Machine-learning estimates for real and hypothetical materials:

[ML-r2SCAN+U] Cu2O7RaSn2 in Pca2_1: 13 component of the elastic stiffness tensor in Voigt notation = 85 GPa
[ML-r2SCAN+rVV10] CaS8Sc4Sn in R3m: 13 component of the elastic stiffness tensor in Voigt notation = 50 GPa
[ML-r²SCAN] Mo4Rh3 in I4/mmm: 13 component of the elastic stiffness tensor in Voigt notation = 190 GPa
[ML-r²SCAN] Ti3Ir2PtBe6 in P1: 13 component of the elastic stiffness tensor in Voigt notation = 126 GPa